Estimates, from a fitted model

For each compound: ML-estimated lattice constant a [Å]; ML-estimated atomic volume Ω [Å³]; ML-estimated coefficient of linear thermal expansion [10⁻⁶/K]; ML-estimated characteristic Debye temperature [K]
SmIrAl$_{4}$Ge$_{2}$ (R$\bar{3}$m, no. 166): 4.152, 18.86, 10.2, 370
Mn$_{3}$P$_{7}$ (Im$\bar{3}$m, no. 229): 6.88, 13.45, 9.2, 690
Na$_{2}$MnP$_{3}$FeO$_{12}$ (P2$_{1}$3, no. 198): 9.43, 12.09, 10.7, 510
Ca$_{2}$TbNbO$_{6}$ (I4/m, no. 87): 6.33, 13.20, 9.3, 490
ZnAgAs (P4/nmm): 5.699, 18.43, 19.2, 230
HoMgNiB (P4/nmm): 5.276, 15.93, 11.4, 360
LiCoS$_{2}$ (R$\bar{3}$m, no. 166): 3.367, 14.97, 14.6, 410
TbAl$_{4}$CoSi$_{2}$ (R$\bar{3}$m, no. 166): 4.026, 17.26, 10.6, 490
Ba$_{0.36}$Sr$_{0.64}$Ti$_{0.4}$Zr$_{0.6}$O$_{3}$ (Pm$\bar{3}$m, no. 221): 4.247, 13.36, 9.0, 510
Pr$_{1.39}$Bi$_{0.61}$Ru$_{2}$O$_{6.94}$ (Fd$\bar{3}$m, no. 227): 10.59, 12.54, 7.7, 430
VMoF$_{6}$ (R$\bar{3}$, no. 148): 5.162, 13.28, 22.4, 320
Ti$_{2}$Cr (I4/mmm, no. 139): 3.041, 15.29, 9.4, 400
PrGeAl$_{2}$ (R$\bar{3}$m, no. 166): 4.406, 21.0, 14.8, 360
DyCoAl$_{5}$ (P4/mmm, no. 123): 4.295, 17.19, 12.2, 520
Fe3 O12 Sm1 V4 (Im-3, No. 204): 7.84, 10.21, 9.0, 560
Gd$_{3}$Zn$_{0.5}$SiSe$_{1.05}$S$_{5.95}$ (P6$_{3}$, no. 173): 10.03, 21.6, 10.6, 280
Ca2Rb2Te3O12 (P213): 9.68, 14.97, 11.8, 380
Sr$_{2}$CaPtO$_{5}$ (P$\bar{4}$b2, no. 117): 7.48, 13.87, 12.0, 370
SrFeNiAs2 (I4/mmm): 4.007, 18.96, 15.2, 240
K$_{5}$Mg$_{4}$Sn$_{5}$H$_{4}$S$_{17}$N (I$\bar{4}$m2, no. 119): 9.54, 24.7, 19.4, 220